According to ML-r2SCAN+rVV10 with HSE06 band edges, P2/c ScTaO4(110) on Pm-3m Ca3BiN(110), fit 2 has a hole barrier from ScTaO4 into Ca3BiN of -5.3 eV.

At the ML-r2SCAN+rVV10 with HSE06 band edges level, Immm Na2PtO2(001) on F-43m GaN(110) shows a hole barrier from Na2PtO2 into GaN of 0.2 eV.

According to ML-r2SCAN+rVV10 with HSE06 band edges, rhombohedral Ba2NF (10-14) deposited on cubic GeTe (110), coincidence cell 2 has a hole barrier from Ba2NF into GeTe of -0.8 eV.

At the ML-r2SCAN+rVV10 with HSE06 band edges level, Cmc21 Mg2PN3(100) on Cmcm SnSe(010) shows a hole barrier from Mg2PN3 into SnSe of -1.0 eV.

At the ML-r2SCAN+rVV10 with HSE06 band edges level, cubic Li3NbO4 (100) deposited on rhombohedral Bi2Te2S (0001) shows a hole barrier from Li3NbO4 into Bi2Te2S of -2.0 eV.

According to ML-r2SCAN+rVV10 with HSE06 band edges, hexagonal CdS (10-10) deposited on tetragonal CuGaSe2 (110) has a hole barrier from CdS into CuGaSe2 of -1.1 eV.

At the ML-r2SCAN+rVV10 with HSE06 band edges level, orthorhombic YScO3 (001) deposited on tetragonal BaTe3 (001) shows a hole barrier from YScO3 into BaTe3 of -1.6 eV.

According to ML-r2SCAN+rVV10 with HSE06 band edges, cubic CdF2 (110) deposited on rhombohedral LaAlO3 (11-20) has a hole barrier from CdF2 into LaAlO3 of -3.0 eV.

At the ML-r2SCAN+rVV10 with HSE06 band edges level, tetragonal ZnCN2 (110) deposited on orthorhombic FeSi2 (201) shows a hole barrier from ZnCN2 into FeSi2 of -1.9 eV.

According to ML-r2SCAN+rVV10 with HSE06 band edges, hexagonal BN (0001) deposited on trigonal AlPO4 (0001) has a hole barrier from BN into AlPO4 of 2.5 eV.

According to ML-r2SCAN+rVV10 with HSE06 band edges, monoclinic ZrSe3 (001) deposited on monoclinic Gd3BiO3 (20-1) (remark: 4f levels left out) has a hole barrier from ZrSe3 into Gd3BiO3 of -1.0 eV.

According to ML-r2SCAN+rVV10 with HSE06 band edges, SiO2 (001) (P41212) deposited on tetragonal Ba2SnO4 (001) has a hole barrier from SiO2 into Ba2SnO4 of -1.7 eV.

According to ML-r2SCAN+rVV10 with HSE06 band edges, rhombohedral La2GeI2 (0001) deposited on rhombohedral B (01-12) has a hole barrier from La2GeI2 into B of 0.0 eV.

According to ML-r2SCAN+rVV10 with HSE06 band edges, trigonal CaI2 (0001) deposited on rhombohedral GaGeTe (0001) has a hole barrier from CaI2 into GaGeTe of -2.2 eV.

At the ML-r2SCAN+rVV10 with HSE06 band edges level, monoclinic PrNbO4 (22-1) deposited on trigonal Pd3P2S8 (0001) (remark: 4f levels left out) shows a hole barrier from PrNbO4 into Pd3P2S8 of -0.4 eV.

At the ML-r2SCAN+rVV10 with HSE06 band edges level, R-3c Al2O3(0001) on Pmc21 AlGaN2(100) [wurtzite (11-20)] shows a hole barrier from Al2O3 into AlGaN2 of -1.9 eV.